These calculated values have been blurred a little, so none is exact.

For P63mc ZnO(0001)A on Fd-3m C(111), the conduction offset (film less substrate) at the approximate r²SCAN+rVV10 with HSE06 band edges level of theory is about -2.12 eV.
The approximate r²SCAN+rVV10 with HSE06 band edges data give the conduction offset (film less substrate) for P$\bar{3}$m1 SrZn$_{2}$P$_{2}$(0001)/Fm$\bar{3}$m Li$_{2}$O(111) as about -2.6 eV.
For reference, the approximate r²SCAN+rVV10 with HSE06 band edges conduction offset (film less substrate) for I4/mmm Ca$_{4}$Sb$_{2}$O(001)/I4$_{1}$/amd ZrSiO$_{4}$(110) is about 1.03 eV.
Estimated conduction offset (film less substrate) for P63/mmc WS2(0001) on C2/c SrGa4O7(100) (approximate r²SCAN+rVV10 with HSE06 band edges): about -1.4 eV.
The approximate r²SCAN+rVV10 with HSE06 band edges conduction offset (film less substrate) for Fd$\bar{3}$m Si(111)/Cm ScAl$_{3}$N$_{4}$(010) [wurtzite (11-20)] is -1.14 eV.
We report the approximate r²SCAN+rVV10 with HSE06 band edges conduction offset (film less substrate) for Cmcm CaPtO$_{3}$(010)/R3m MoS$_{2}$(0001) as 1.72 eV.
